Estimates, from a fitted model

Columns: ML-estimated thermal conductivity κ [W/(m K)]; ML-estimated volume per atom [Å³]; ML-estimated highest phonon frequency [cm⁻¹]; ML-estimated hardness [HV]
Nb3In0.539Te3.63Se0.37 | 1.5 24.2 284 352
Al0.6B0.4N | 25 9.04 1084 2199
Ba2As2H4O9 | 1.6 13.02 2191 250
GaSiTe3 | 1.1 29.6 504 169
ZnW2O7 | 2.6 14.02 994 579
As2Ca3Sb8Zn6 | 1.4 24.9 228 285
LiPdSb | 25 17.83 309 311
CsCl0.2I0.8 | 0.78 45.3 85.7 20.3
C7N | 90 8.93 1767 4004
Fe11OTb | 13 13.00 433 681
Fe3Si2Te6 | 1.9 24.9 471 234
F5K3Pb | 1.2 19.27 317 87
CrO10SbTi3 | 4.1 10.57 843 1032
NiPd3Se6 | 2.5 19.32 258 242
AsKS2 | 1.5 27.6 396 58
I-42m NiSb4Si3 | 5.8 24.0 371 454
MgO4SiSr | 2.3 12.96 990 707
PbS0.8Se0.2 | 1.4 26.7 86.6 68
DyFePd4 | 21 16.23 235 371
Al3Ir3NiSn2Zr3 | 5.9 17.23 341 885
Al0.8B0.2N | 13 9.71 986 1984
I-42d As2BeSn | 11 21.8 548 613
Co2Ge3O3 | 8 13.10 596 839
As4In3O16Rb3 | 2.5 15.55 954 405
BiMgTl | 11 29.0 170 66
I41/a H4RbY | 2.9 16.85 1381 183
Cr2CdTe4 | 2.2 27.4 242 240
GeO6TiW | 4.5 10.48 826 1185
Nd2Ni12P7 | 5.2 12.90 394 839
GeSe0.06Te0.94 | 1.4 27.1 158 118
B2Na | 42 11.65 1001 1135
SrMn0.3Ca0.7Bi2 | 4.8 32.8 200 148